# ML estimates (not simulated directly)

ML-r²SCAN run on MnSb3 (Im-3) (remark: without LO-TO splitting) finished: maximum zone-center phonon frequency (no LO-TO splitting) = 207 cm⁻¹
ML-r²SCAN run on Tl8TiO6 (R-3) (remark: without LO-TO splitting) finished: maximum zone-center phonon frequency (no LO-TO splitting) = 573 cm⁻¹
ML-r²SCAN+rVV10 run on Cu3TeP3 (R-3) (remark: without LO-TO splitting) finished: maximum zone-center phonon frequency (no LO-TO splitting) = 407 cm⁻¹
ML-r²SCAN+U run on Ca2MnVO6 (P-1) (remark: without LO-TO splitting) finished: maximum zone-center phonon frequency (no LO-TO splitting) = 791 cm⁻¹
ML-r²SCAN run on Ge3Ni2O8 (No. 12) (remark: without LO-TO splitting) finished: maximum zone-center phonon frequency (no LO-TO splitting) = 745 cm⁻¹
ML-r²SCAN run on CaLa2ZrSe6 (C2/m) (remark: without LO-TO splitting) finished: maximum zone-center phonon frequency (no LO-TO splitting) = 231 cm⁻¹
ML-r²SCAN+U run on O6TaTeY (No. 15) (remark: without LO-TO splitting) finished: maximum zone-center phonon frequency (no LO-TO splitting) = 798 cm⁻¹
ML-r²SCAN0 run on Hf3O8Sr2 (No. 14) (remark: without LO-TO splitting) finished: maximum zone-center phonon frequency (no LO-TO splitting) = 761 cm⁻¹
ML-r²SCAN run on GaNb3O24P6 (No. 146) (remark: without LO-TO splitting) finished: maximum zone-center phonon frequency (no LO-TO splitting) = 1280 cm⁻¹
ML-r²SCAN+rVV10 run on anti-PbCl2-type rubidium sulfide (remark: without LO-TO splitting) finished: maximum zone-center phonon frequency (no LO-TO splitting) = 190 cm⁻¹
ML-r²SCAN run on Mn3AlC2 (P63/mmc) (remark: without LO-TO splitting) finished: maximum zone-center phonon frequency (no LO-TO splitting) = 683 cm⁻¹
ML-r²SCAN+U+rVV10 run on SrCu2O2 (I41/amd) (remark: without LO-TO splitting) finished: maximum zone-center phonon frequency (no LO-TO splitting) = 625 cm⁻¹
ML-r²SCAN+U run on CsCuZnF6 (P3m1) (remark: without LO-TO splitting) finished: maximum zone-center phonon frequency (no LO-TO splitting) = 542 cm⁻¹
ML-r²SCAN+U run on Ba2Ni2IF7 (P21/m) (remark: without LO-TO splitting) finished: maximum zone-center phonon frequency (no LO-TO splitting) = 489 cm⁻¹
ML-r²SCAN+U run on Fe2O12S4Sr (No. 10) (remark: without LO-TO splitting) finished: maximum zone-center phonon frequency (no LO-TO splitting) = 1092 cm⁻¹
ML-r²SCAN+rVV10 run on ordered Hg0.5Cd0.5SiAs2 (No. 121) (remark: without LO-TO splitting) finished: maximum zone-center phonon frequency (no LO-TO splitting) = 396 cm⁻¹
ML-r²SCANh run on Ca8GeK16O32Ti7 (No. 31) (remark: without LO-TO splitting) finished: maximum zone-center phonon frequency (no LO-TO splitting) = 846 cm⁻¹
ML-r²SCAN run on CFe2Zn (No. 166) (remark: without LO-TO splitting) finished: maximum zone-center phonon frequency (no LO-TO splitting) = 707 cm⁻¹
ML-r²SCAN+U run on Cr2O11SiTi3 (No. 2) (remark: without LO-TO splitting) finished: maximum zone-center phonon frequency (no LO-TO splitting) = 897 cm⁻¹
ML-r²SCAN+U run on KCa2La2P3O13 (Pm) (remark: without LO-TO splitting) finished: maximum zone-center phonon frequency (no LO-TO splitting) = 1078 cm⁻¹
ML-r²SCAN0 run on Ba6Ca2CdF18 (No. 140) (remark: without LO-TO splitting) finished: maximum zone-center phonon frequency (no LO-TO splitting) = 414 cm⁻¹
ML-r²SCANh run on Al2As4Ba3 (No. 15) (remark: without LO-TO splitting) finished: maximum zone-center phonon frequency (no LO-TO splitting) = 347 cm⁻¹
ML-r²SCAN+U run on CeO8PbV2 (No. 82) (remark: without LO-TO splitting) finished: maximum zone-center phonon frequency (no LO-TO splitting) = 832 cm⁻¹
ML-r²SCANh run on Pd7S8Se8Th (No. 29) (remark: without LO-TO splitting) finished: maximum zone-center phonon frequency (no LO-TO splitting) = 403 cm⁻¹
ML-r²SCAN+rVV10 run on Ag2As12CaS11 (No. 11) (remark: without LO-TO splitting) finished: maximum zone-center phonon frequency (no LO-TO splitting) = 396 cm⁻¹
ML-r²SCAN run on C6H18N4O6 (P21/c) (remark: without LO-TO splitting) finished: maximum zone-center phonon frequency (no LO-TO splitting) = 3475 cm⁻¹
ML-r²SCAN run on H2O14P4SiSr (No. 2) (remark: without LO-TO splitting) finished: maximum zone-center phonon frequency (no LO-TO splitting) = 2966 cm⁻¹
ML-r²SCAN+rVV10 run on Bi2In4O9 (No. 11) (remark: without LO-TO splitting) finished: maximum zone-center phonon frequency (no LO-TO splitting) = 682 cm⁻¹
ML-r²SCAN+rVV10 run on Co2Bi6Te3S8 (P-421m) (remark: without LO-TO splitting) finished: maximum zone-center phonon frequency (no LO-TO splitting) = 306 cm⁻¹
ML-r²SCAN+U run on AlCuGaO4 (No. 4) (remark: without LO-TO splitting) finished: maximum zone-center phonon frequency (no LO-TO splitting) = 764 cm⁻¹
ML-r²SCAN run on C10H14O3 (C2/m) (remark: without LO-TO splitting) finished: maximum zone-center phonon frequency (no LO-TO splitting) = 3220 cm⁻¹
ML-r²SCANh run on La4O9Sb2 (No. 1) (remark: without LO-TO splitting) finished: maximum zone-center phonon frequency (no LO-TO splitting) = 693 cm⁻¹